Estimates for ideal, clean interfaces

Tc(10-11) [P6_3/mmc]/SnO2(100) [P4_2/mnm]
functional: surrogate r²SCAN+rVV10
remark: this method failed a lab check: work of separation
W_sep: 3.06 J/m2

Zr(0001)–TiSi-ended Ti5Si3(0001) (Mn5Si3 structure) interface
functional: surrogate r²SCAN+rVV10
remark: this method has passed no lab check, and failed one on pairs that react
W_sep: 3.6 J/m2